Learned estimates of DFT results (not first-principles results).

At the ML-r2SCAN+rVV10 with HSE06 band edges level, the orthorhombic ZrGe$_{2}$(010)/B3 AlSb(110) interface (remark: this method failed a lab check) shows a Schottky barrier Φ$_{p}$ of 0.52 eV.
At the ML-r2SCAN+rVV10 with HSE06 band edges level, the cubic RuAl(110)/cubic RbH(100) interface (remark: this method failed a lab check) shows a Schottky barrier Φ$_{p}$ of 3.06 eV.
According to ML-r2SCAN+rVV10 with HSE06 band edges, C2/m NbSb2(001) on P2/c GdTaO4(11-1) (remark: this method failed a lab check; 4f levels left out) has a Schottky barrier Φ$_{p}$ of 4.54 eV.
According to ML-r2SCAN+rVV10 with HSE06 band edges, the full-Heusler Co$_{2}$FeSi(110)/rhombohedral InF$_{3}$(0001) interface (remark: this method failed a lab check) has a Schottky barrier Φ$_{p}$ of 5.37 eV.
According to ML-r2SCAN+rVV10 with HSE06 band edges, the hexagonal Ru(0001)/orthorhombic AlGaN$_{2}$(110) [wurtzite (10-10)] interface, lattice match 2 (remark: this method failed a lab check) has a Schottky barrier Φ$_{p}$ of 2.34 eV.
According to ML-r2SCAN+rVV10 with HSE06 band edges, the hexagonal TaS$_{2}$(0001)/rhombohedral KLaS$_{2}$(10-14) interface (remark: this method failed a lab check) has a Schottky barrier Φ$_{p}$ of 0.38 eV.
According to ML-r2SCAN+rVV10 with HSE06 band edges, the cubic YB$_{12}$(100)/rhombohedral ZnGeO$_{3}$(0001) interface (remark: this method failed a lab check) has a Schottky barrier Φ$_{p}$ of 4.27 eV.
At the ML-r2SCAN+rVV10 with HSE06 band edges level, Pnma PtGe(001) on F-43m ScNiBi(100) (remark: this method failed a lab check) shows a Schottky barrier Φ$_{p}$ of -0.06 eV.